Estimated by a model fitted to DFT

The +3 state of Cl_O with a neighbouring V_O in zircon, ZrSiO4 was studied in ML-HSE06, where its kinetic barrier to long-range diffusion equals 2.75 eV.
Within ML-predicted HSE06, Fe migration by the interstitial mechanism in Si in Fd-3m (diamond-cubic, charge +2) is found to have a migration barrier of 0.79 eV.
P on Ge moving with a neighbouring V_Ge, q = +1 in Ge in Fd-3m (diamond-cubic) was studied in surrogate r2SCAN, where its activation energy for migration equals 1.31 eV.
Within ML-estimated r2SCAN, In(i)^+3 in SiC in P63mc (4H) is found to have a hopping barrier for long-range diffusion of 2.18 eV.
Within ML-predicted r2SCAN, B migration by the interstitial mechanism in InGaAs2 in P-4m2 (ordered zinc-blende, charge +3) is found to have a migration energy of 1.2 eV.
Within surrogate r2SCAN, the interstitial Pd atom with charge +2 in ZnO (wurtzite) is found to have a kinetic barrier to long-range diffusion of 0.98 eV.
Within surrogate r2SCAN, the interstitial Ru atom in charge state +1 in polar orthorhombic HfO2 is found to have a migration energy of 2.49 eV.
Vacancy-assisted Y on Ti sites (with V_Ti) with charge -5 in TiO2 (anatase) was studied in ML-predicted HSE06, where its energy barrier for diffusion (excluding formation) equals 2.32 eV.
Within ML-predicted HSE06, migration of interstitial Cr in Cu2O in Pn-3m (cuprite, charge +3) is found to have a rate-limiting migration barrier of 0.79 eV.
Within estimated r2SCAN, Pd_i(+2) in β-Si3N4 is found to have a kinetic barrier to long-range diffusion of 0.4 eV.
Within ML-r2SCAN, Ru atom at an interstitial site [0] in In2O3 in Ia-3 (bixbyite) is found to have an energy barrier for diffusion (excluding formation) of 1.73 eV.
Migration of interstitial Ta in ZrO2 in P42/nmc (tetragonal, charge +2) was studied in ML-estimated r2SCAN, where its migration barrier equals 1.95 eV.
Bi on the Ti site paired with a Ti vacancy in rock-salt TiN was studied in surrogate r2SCAN, where its diffusion barrier equals 4.17 eV.
Interstitially diffusing H, q = -1 in zinc-blende ZnTe was studied in ML-r2SCAN, where its energy barrier for diffusion (excluding formation) equals 0.85 eV.
Interstitial Ni atoms in charge state +1 in GaN (wurtzite) was studied in estimated HSE06, where its migration barrier equals 0.79 eV.
Within ML-estimated r2SCAN, Br_O with a neighbouring V_O in charge state +1 in wurtzite BeO is found to have a migration barrier of 5.64 eV.